{"compound": "NbPdGe", "space_group": "Cmcm, No. 63", "method": "ML-DFT-r2SCAN", "imaginary part of the interband dielectric function at 0.5 eV": 46}
{"compound": "Hf3PbO8", "space_group": "I-42m", "method": "ML-DFT-r2SCAN", "maximum ωLO(Γ) [cm^-1]": 693}
{"compound": "In0.875Ga0.125P/InAs0.8125P0.1875 on GaSb(110)", "method": "ML-HSE06 + SOC", "predicted energy gap of In0.875Ga0.125P [eV]": 0.62}
{"compound": "Ni4Sn3Al", "space_group": "P4/mmm, No. 123", "method": "ML-DFT-r2SCAN", "Re εr at 633 nm wavelength": -2.0}
{"compound": "Sc2Ti2N3", "space_group": "R-3m, No. 166", "system": "neutral Sc-site vacancy, at the Sc-rich extreme", "method": "ML-DFT-r2SCAN", "ΔM_net [μB]": 0.00}
{"compound": "KCs3Sr2F8", "space_group": "P-3m1, No. 164", "method": "ML-r2SCAN shifted to the HSE06 gap", "α_direct at λ = 589 nm [per μm]": 0.0}
{"compound": "Sr(AsF6)2", "space_group": "I-42d", "method": "ML-DFT-r2SCAN", "predicted V(∂Eg^dir/∂V) [eV]": 0.12}
{"compound": "HgZnSi2P4", "space_group": "I-4, No. 82", "method": "ML-DD-r2SCANH with spin-orbit coupling", "DD-r²SCANH direct–fundamental gap difference Eg,dir − Eg [eV]": 0.021}
{"compound": "YScSb2", "space_group": "P4/mmm, No. 123", "method": "ML-DFT-r2SCAN", "visible light transmittance of a 10 nm film [%]": 31.2}
{"compound": "Ba2MnSn2O8", "space_group": "C2/m, No. 12", "method": "ML-r2SCAN+U", "energy offset ΔE to the next same-spin valence band [eV]": 0.053}
{"compound": "Ba2TiSnAs2P2", "space_group": "C2", "method": "ML-r2SCAN+rVV10", "predicted direct gap Eg^dir [eV]": 0.82}
{"compound": "Y2GeTe", "space_group": "P6_3/mmc, No. 194", "method": "ML-DFT-r2SCAN", "lowest plasmon frequency [eV]": 15.0}